Mo1 Ni2 Rh1 (I-4m2, tetragonal) was studied in ML-PBEsol, where its bulk modulus B equals 276 GPa.
Within ML-r²SCAN+rVV10, As1 Li1 S1 Se1 (Pm, monoclinic) is found to have a bulk modulus B of 33.5 GPa.
Within ML-r2SCAN, Bi2 Cu1 Ni1 (P-3m1, trigonal) is found to have a bulk modulus B of 89 GPa.
Within ML-r2SCAN, B4 La2 Zr5 (Fmmm, orthorhombic) is found to have a bulk modulus B of 96 GPa.
Within ML-r²SCAN+rVV10, orthorhombic perovskite bismuth indate (Pna21, orthorhombic) is found to have a bulk modulus B of 107 GPa.
Within ML-r2SCAN, LaZn3As3 (Pnma) is found to have a bulk modulus B of 69 GPa.
Within ML-r²SCAN+rVV10, Cu1 Ir7 Sr9 (Amm2, orthorhombic) is found to have a bulk modulus B of 53 GPa.
ZrBi2Ga (C2/m) was studied in ML-r2SCAN, where its bulk modulus B equals 62 GPa.
N8 Si5 Sr2 (Pmn21, orthorhombic) was studied in ML-r2SCAN, where its bulk modulus B equals 166 GPa.
Rh1 Zn2 Zr6 (P-3, trigonal) was studied in ML-r2SCAN, where its bulk modulus B equals 108 GPa.
Within ML-r²SCAN+rVV10, Ba6 Br2 F15 I3 Sr4 (I4/mmm, tetragonal) is found to have a bulk modulus B of 40.9 GPa.
Hf3Co6Ru2W2 (Cmcm) was studied in ML-r2SCAN, where its bulk modulus B equals 212 GPa.
Be1 Te3 Y4 (R-3m, rhombohedral) was studied in ML-r²SCAN+rVV10, where its bulk modulus B equals 62 GPa.
Within ML-r2SCAN, Ni2Al2O7 (C2/m) is found to have a bulk modulus B of 131 GPa.
Au1 Ca1 In2 Pt1 (P21/m, monoclinic) was studied in ML-r2SCAN, where its bulk modulus B equals 82 GPa.
Al3 Au7 Fe10 Y6 (P63/mmc, hexagonal) was studied in ML-r2SCAN, where its bulk modulus B equals 111 GPa.
In1 La6 N5 Sc3 (Pm-3m, cubic) was studied in ML-r2SCAN, where its bulk modulus B equals 96 GPa.
Within ML-r2SCAN, SmFeNi4B6 (P-4m2) is found to have a bulk modulus B of 221 GPa.
ordered Mg0.75Zn0.125Cd0.125Se0.9375S0.0625 (P-1, triclinic) was studied in ML-r²SCAN+rVV10, where its bulk modulus B equals 55 GPa.
Within ML-r²SCAN+D4, At1 B3 C1 La1 Mn7 (Cmcm, orthorhombic) is found to have a bulk modulus B of 93 GPa.
Within ML-r2SCAN, Cu1 Pt1 Zn2 (P4/mmm, tetragonal) is found to have a bulk modulus B of 166 GPa.
Within ML-r2SCAN, As5 Co7 Dy1 Fe1 Ta1 (P1, triclinic) is found to have a bulk modulus B of 159 GPa.
Within ML-r2SCAN, Cs1 Cu6 P2 (I4/mmm, tetragonal) is found to have a bulk modulus B of 53 GPa.
Within ML-r2SCAN, As2 Fe2 Ho1 Mo1 Sb1 (Pmm2, orthorhombic) is found to have a bulk modulus B of 102 GPa.